Surrogate-model predictions

Crystal & Symmetry & Case & Functional & Pairing energy (Cd$_{Zn}^{0}$ + O$_{Se}^{0}$ ⇌ (Cd$_{Zn}$-O$_{Se}$)$^{0}$, positive means attraction) [eV] \\
\hline
zincblende zinc selenide & F$\bar{4}$3m, No. 216 & O replacing Se neighboring Cd replacing Zn & ML-HSE & 0.26 \\